Estimates, from a fitted model

# ML-estimated formation enthalpy [eV per atom]; ML-estimated average atomic volume [Å³]
U2Ti2O7 -3.49 12.45
CuTh (Pm-3m) -0.18 22.6
ScTh3 -0.07 31.1
CaO3Pu -3.47 14.34
Pa0.1V0.9H1.5 -0.25 7.72
Pu2FeNi -0.19 18.29
ThAl5 -0.31 20.4
AcI3 -1.88 40.7